Estimated by a model fitted to DFT

ML-r2SCAN+rVV10 predicts that Im-3m Fe(111) on Fm-3m KH(110) (remark: this method failed a lab check: work of separation) has an ideal work of separation of 0.99 J/m2. ML-r2SCAN+rVV10 gives NdPt2(100) [Fd-3m] on a CoGe(001) [C2/m] substrate an ideal work of separation of 3.35 J/m2.